Compound & Space group & Functional & Plasma energy [eV] \\
\hline
La2Te5 & Cmcm & ML-r2SCAN+rVV10 & 5.50 \\
Sr9Zn4GaSi4Pd6 & P-62m & ML-r2SCAN meta-GGA & 2.87 \\
Ru2Pd9Sn & P4/mmm & ML-r2SCAN meta-GGA & 3.31 \\
Ru$_{3}$Ta$_{2}$La & #123 & ML-r2SCAN meta-GGA & 3.60 \\